Estimated by a model fitted to DFT

ferroelectric orthorhombic HfO2, complex of Ag replacing Hf and Li replacing Hf by estimated HSE06 hybrid DFT → binding energy (positive if they attract) (Fermi level at mid-gap) -1.09 eV